Estimated by a model fitted to DFT

formula & functional & remark & work of separation W_sep [J/m2] \\
\hline
BaZnOS(010)/rhombohedral CuAlO2(01-12) stack & estimated r2SCAN+rVV10 & - & 0.98 \\
Zn(0001)/B-terminated CuAl2-type Ta2B(001) & estimated r2SCAN+rVV10 & this method has passed no lab check, and failed one on pairs that react & 2.32 \\
Pbcn W2C(010) on P63/mmc PtSn(10-10) & estimated r2SCAN+rVV10 & - & 2.62 \\
Ni3C(01-12)/PtSn(10-10) stack & estimated r2SCAN+rVV10 & - & 2.98 \\
As2Te3(100)/RbHoS2(10-11) stack & estimated r2SCAN+rVV10 & - & 0.28 \\
WB2(0001)/Au(111) stack & estimated r2SCAN+rVV10 & - & 4.23 \\
TiN(001)/ZrO2(001) (tetragonal zirconia type) & estimated r2SCAN+rVV10 & this method failed a lab check: a work of adhesion's change between two substrates & 1.02 \\
MoB2(01-12)/Tb(0001) stack & estimated r2SCAN+rVV10 & - & 3.9 \\
InSe(0001) [P63/mmc]/BiPO4(0001) stack & estimated r2SCAN+rVV10 & - & 0.27 \\
Ag(001) on TaB(111) (CrB structure) & estimated r2SCAN+rVV10 & this method has passed no lab check, and failed one on pairs that react & 2.71 \\
Pm-3m Ti3AlN(111) on P3121 AlAsO4(0001) & estimated r2SCAN+rVV10 & this method failed a lab check: work of separation & 3.76 \\
Cmcm ZrSi2(010) on R-3m HgIn(10-14) & estimated r2SCAN+rVV10 & - & 2 \\
Pm-3m YPt3(110) on Fm-3m Rb2Se(110) & estimated r2SCAN+rVV10 & this method failed a lab check: work of separation & 1.52 \\
Cmcm NiB(010) on Pm-3m TiRe(100) & estimated r2SCAN+rVV10 & - & 4.38 \\
Li(100)/HgIn(10-14) stack & estimated r2SCAN+rVV10 & - & 1.8 \\
I4/mmm Gd2BiO2(101) on P63/mmc Cd(0001) & estimated r2SCAN+rVV10 & - & 0.7 \\
I4/m Ta4N5(001) on Pm-3n V3Sn(100) & estimated r2SCAN+rVV10 & - & 3.3 \\
TiIr3(100)/Sb2S3(100) stack & estimated r2SCAN+rVV10 & this method failed a lab check: work of separation & 2.64 \\
TeO3(0001)/NaNO3(0001) stack & estimated r2SCAN+rVV10 & - & 0.64 \\
Fm-3m ZrB12(111) on P63/mmc NbSe2(0001) & estimated r2SCAN+rVV10 & - & 1.35 \\
AgAlSe2(101)/InSe(0001) [P63/mmc] stack & estimated r2SCAN+rVV10 & - & 0.2 \\
ZrSi(010)/Li(100) stack & estimated r2SCAN+rVV10 & - & 1.92 \\
Au(111)/BaMoO4(001) stack & estimated r2SCAN+rVV10 & this method failed a lab check: work of separation & 0.51 \\
C2221 Y3TaO7(010) on I41/amd In2S3(001) & estimated r2SCAN+rVV10 & - & 0.87 \\